# Properties predicted by machine learning for possibly hypothetical materials (not calculations)

According to ML-r2SCAN with HSE06 band edges, the ZnSe(001)–ZrMo2 interface (remark: this method failed a lab check) has a φ_Bn of 1.0 eV.
According to ML-r2SCAN, neutral V_Sn in YSnTe (#129) (Sn-rich) has a formation energy E_f of 1.1 eV.
According to an ML model of the study of adsorption in HSE06 (starting from r2SCAN's structures), Sr3MgCu3(041) (#63) has a sulfur adsorption energy calculated with the HSE06 hybrid functional of -2.9 eV.
At the ML-r2SCAN+rVV10 level, Pm-3m ZrRu(100) on P63mc BeO(10-10) (remark: this method failed a lab check) shows an interface separation energy of 1.4 J m⁻².
According to ML-r2SCAN, Mo3In (#223) has an orientation-averaged linear expansion coefficient α(300 K) of 6 10⁻⁶/K.
At the ML-r2SCAN level, TaIr12Ge3B2 (#224) shows a bulk modulus B_0 of 300 GPa.
At the ML-r2SCAN level, the (10-14) surface of Y2SbAs (R-3m) shows an electron work function of 4.0 eV.
According to ML-r2SCAN, Zr2Nb10V3W5(131) (#49) has an electron work function of 4.5 eV.
At the ML-HSE06 with spin–orbit coupling level, Ge/Hg0.5Zn0.5S on AlAs0.6875Sb0.3125(001) (remark: this method failed a lab check) shows a CBO (Hg0.5Zn0.5S − Ge) of -0.4 eV.
According to ML-PBEsol with spin–orbit coupling, Sr2SnB (#194) has a ρ(300 K) of 57 μΩ cm.
According to ML-r2SCAN+rVV10 with HSE06 band edges, Ru(0001)/AlF3(11−20) has a φ_Bn of 2.3 eV.
At the ML-r2SCAN and r2SCAN+rVV10 level, Rb21Ba2Si33Ag7Ir4 (#59) shows a high-frequency dielectric constant of 7.8.
According to ML-r2SCAN+rVV10 with HSE06 band edges, α-Ge3N4(10-10) deposited on cubic Ge(110), fit 3 has a VBO (Ge3N4 − Ge) of -1.9 eV.
According to ML-r2SCAN, Y3Mg4Cu4(103) (#71) has an electron work function of 3.4 eV.
According to ML-HSE06, NiGe3 (#25) has an estimated E_g of 0.0 eV.
According to ML-r2SCAN, TeMnIrGa (F-43m) has a plasma energy of 4.3 eV.